Machine-learning estimates, not calculations

When substitutional Pd on the Si site paired with one Sb atom in place of a host Si atom at nearest-neighbour distance in diamond cubic Si is calculated with ML-estimated HSE06 (remark: shallow levels aren't counted), the +1/0 charge-state transition energy above the VBM is 0.52 eV.